Machine-learning estimates, not calculations

crystal & symmetry & system & theory & migration barrier [eV] \\
\hline
ZnO & - & germanium interstitial migration, neutral & surrogate r²SCAN & 0.82 \\
C & Fd-3m & arsenic interstitial migration, diamond-cubic, -1 charge state & estimated r²SCAN & 4.72 \\
MoS2 & P63/mmc & vanadium interstitial migration, bulk 2H, +3 charge state & ML-r²SCAN & 1.29 \\
CdTe & - & vacancy-mediated silicon diffusion on the cadmium sublattice, neutral & ML-estimated HSE & 2.06 \\
Y2O3 & Ia-3 & sulfur interstitial migration, bixbyite, +2 charge state & ML-r²SCAN & 1.77 \\
SiC & F-43m & sulfur interstitial migration, 3C, -2 charge state & ML-HSE & 1.86 \\
ZrO2 & P42/nmc & carbon interstitial migration, tetragonal, +4 charge state & ML-estimated r²SCAN & 1.33 \\
ZnS & F-43m & lithium interstitial migration, zinc-blende, +1 charge state & estimated r²SCAN & 0.58 \\
AlAs & - & sulfur interstitial migration, -2 charge state & surrogate r²SCAN & 1.34 \\
Cu2O & Pn-3m & bromine interstitial migration, cuprite, -1 charge state & ML-estimated r²SCAN & 0.24 \\
AlN & P63mc & Sc migration by the interstitial mechanism, wurtzite, charge +1 & ML-predicted r²SCAN & 1.8 \\
La2O3 & P-3m1 & tantalum interstitial migration, hexagonal, +5 charge state & ML-predicted r²SCAN & 1.79 \\
BeO & P63mc & germanium interstitial migration, wurtzite, +4 charge state & surrogate r²SCAN & 2.7 \\
Ge & - & chlorine interstitial migration, -1 charge state & ML-predicted HSE & 1.18 \\
Si3N4 & P63/m & tellurium interstitial migration, β-phase, neutral & surrogate r²SCAN & 0.16 \\
Y3Al5O12 & Ia-3d & Br migration by the interstitial mechanism, garnet, charge +1 & surrogate HSE & 1.14 \\
LaAlO3 & R-3c & vanadium interstitial migration, rhombohedral, +5 charge state & ML-estimated HSE & 2.63 \\
Sc2O3 & Ia-3 & fluorine interstitial migration, bixbyite, -1 charge state & surrogate r²SCAN & 1.78 \\
ZnTe & F-43m & In migration by the interstitial mechanism, zinc-blende, charge +1 & estimated r²SCAN & 1.05 \\
WSe2 & P63/mmc & Ti migration by the interstitial mechanism, bulk 2H, charge +2 & ML-predicted HSE & 1.58 \\
ZnSe & - & nickel interstitial migration, +2 charge state & ML-r²SCAN & 0.53 \\
SnO & P4/nmm & K migration by the interstitial mechanism, tetragonal, charge +1 & surrogate HSE & 0.49 \\
SnO2 & P42/mnm & nitrogen interstitial migration, rutile, +2 charge state & ML-estimated r²SCAN & 1.14 \\
TiO2 & I41/amd & platinum interstitial migration, anatase, neutral & ML-HSE & 1.28 \\